README: all listed values are machine-learned estimates of what the stated method would give and should not be cited as calculations or measurements. Some random noise has been added.

As for Sr on Sn's site next to interstitial Pt in alpha-SnO (P4/nmm), the complex binding energy (neutral pair from neutral constituents, energy cost of separating the pair) with surrogate HSE06 comes out at 1.0 eV.
In this work, the relaxed separation energy per unit area for an interface holding silicon impurities at 9.0e14 cm⁻² between Cr (110) and Ta$_2$O$_5$ (111) (B-type pentoxide structure) (remark: not checked against measurements) at the surrogate r2SCAN level is 1.0 J m-2.
Surrogate HSE06 | a substitutional Al dopant complexed with a substitutional Ca dopant in α-germanium | complex binding energy (energy released on pairing) for neutral pair from neutral constituents | 1.0 eV
According to surrogate HSE06, the binding energy (positive if they attract) (between neutral defects) for the (V_As–N_As) defect complex in zinc blende aluminium arsenide equals 0.76 eV.
Q: What is the surrogate HSE06 binding energy (positive if they attract) (between neutral defects) for N on Ge's site next to interstitial Cl in diamond-cubic Ge (Fd-3m)? A: 2.1 eV.
For the binding energy (positive if they attract) (between neutral defects) of a defect pair of a Te dopant on a P site and a vacancy on the Ga sublattice (Te_{P}–V_{Ga}) in GaP (gallium phosphide), surrogate HSE06 yields 2.5 eV.
Next is P on Si's site next to interstitial Mn in zinc-blende SiGe (F-43m, an ordered alloy), where surrogate HSE06 puts the binding energy Eb (positive = bound) for neutral pair from neutral constituents at 0.6 eV.
At the surrogate HSE06 level, the binding energy (positive if they attract) (between neutral defects) for the Cd_Hf-Si_O associate in HfZrO4 (Pc, an ordered alloy) is about 3.4 eV.
Within surrogate r²SCAN+rVV10, the work of adhesion (energy per area to part the interface into relaxed surfaces, leaving the impurity where the energy is lower) for a film of CuAu (101) on TaN (110) (rock salt structure) with an amount of fluorine equivalent to 1/3 ML at the interface (remark: this method has passed no lab check, and failed one on pairs that react) comes to about 0.41 J m-2.
